{"formula": "stack of two NbTe2Br2 monolayers", "xc": "ML-r2SCAN+rVV10", "remark": "this method failed a lab check", "reversible work of separation per unit interface area [J m-2]": 0.239}
{"formula": "stack of two LuSI monolayers", "xc": "ML-r2SCAN+rVV10", "remark": "this method failed a lab check", "reversible work of separation per unit interface area [J m-2]": 0.221}
{"formula": "stack of two TiBr2 monolayers", "xc": "ML-r2SCAN+rVV10", "remark": "this method failed a lab check", "reversible work of separation per unit interface area [J m-2]": 0.201}
{"formula": "stack of two TaAgAs2Se6 monolayers", "xc": "ML-r2SCAN+rVV10", "remark": "this method failed a lab check", "reversible work of separation per unit interface area [J m-2]": 0.304}